Estimates, from a fitted model

Columns: ML-estimated lattice constant c [nm]; ML-estimated formation enthalpy [eV per atom]; ML-estimated fusion temperature [K]; ML-estimated atomic volume [Å^3]
Na2PtF6 (P42/mnm) is 0.62, -2.28, 837, 13.2
barium cobalt bismuth oxide Ba₃CoBi₂O₉ (P-3m1) is 1.12, -2.05, 1487, 15.1
ReRuW intermetallic (P6₃/mmc) is 0.58, -0.02, 2687, 14.7
BaInPt (P-6m2) is 0.481, -0.76, 1387, 27
Ti₄.₆₇₇₄Mn₀.₂₉₈₆Si₂.₉₃₆Sn₀.₀₈₈ (P6₃/mcm) is 0.56, -0.75, 2118, 15.4
CaH₂P₄S₁₂ (P4/nbm) is 1.05, -0.50, 649, 22
Mn₅SiTc₂ (I4/mcm) is 0.65, -0.21, 1649, 12.8
K3MoN2F5 (I41/a) is 1.24, -2.16, 697, 17.1